Approximate values: calculated results with some random noise added.

[approximate r2SCAN meta-GGA] The vacancy–solute binding energy (positive values indicate attraction) for vacancy-assisted diffusion of substitutional tantalum on gold sites in fcc gold (Fm-3m) is about 0.2 eV.
The approximate r2SCAN+rVV10 data give the work of separation for Pnma Co2Si(001) on Pmmn Cu3Sn(100) as 2.87 J m⁻².
Within the approximate HSE06 hybrid DFT approximation, the transition level ε(+1/0) measured down from the CBM for Al on Zr's site next to Y on Hf's site in HfZrO4 (Pc, an ordered alloy) (remark: the host may rearrange around Al_Zr–Y_Hf(+1)) takes the value about 4.96 eV.
The impurity energy at the interface relative to the Ge interior obtained with approximate HSE06 hybrid DFT for S in place of Ge or Si at the interface of Ge on Si(001) (1.69×10¹⁴ per cm²) is 0.0 eV.
For Pmmn CuTe(001)/I-42d SiO2(110) (remark: this method failed a lab check: a barrier's change between two metals on one substrate), the hole injection barrier at the approximate r2SCAN+rVV10 with HSE06 band edges level of theory is about 4.58 eV.
Applied to a bilayer with BiOCl on top of PbFI, approximate r2SCAN+rVV10 with HSE06 band edges gives the conduction band step from PbFI to BiOCl as -0.8 eV.
The approximate r2SCAN meta-GGA lowest energy found at a separation of 5.08 Å relative to the nearest-neighbor pair (charge state +2) for Cl on S's site next to Re on Mo's site in 2H-MoS2 (P63/mmc) is -0.1 eV.
For reference, the approximate HSE06 + spin-orbit coupling valence band step from GaP to Al0.8125Ga0.1875P for Al0.8125Ga0.1875P/GaP on Al0.375Ga0.625P(001) is -0.22 eV.
According to approximate HSE06 + spin-orbit coupling, the valence band step from MgS0.8125Se0.1875 to MgS for MgS/MgS0.8125Se0.1875, pseudomorphic on GaAs(110) equals -0.40 eV.
As for Ga for Si in the film (site 10, with 5 Ti and 3 Si as neighbours) at a contact of amorphous Ti0.50Si0.50 on Si, wide sample 6, the dopant segregation energy referenced to the bulk with approximate HSE06 + spin-orbit coupling comes out at -0.9 eV.
Applied to a P4_12_12 TeO2(101)/P4_2/mbc SeO2(100) heterostructure, approximate r2SCAN+rVV10 with HSE06 band edges gives the valence band step from SeO2 to TeO2 as about 2.21 eV.
Within the approximate r2SCAN+rVV10 with HSE06 band edges approximation, the conduction band step from MoSe2 to HfSe2 for a bilayer with HfSe2 on top of MoSe2 takes the value -1.2 eV.
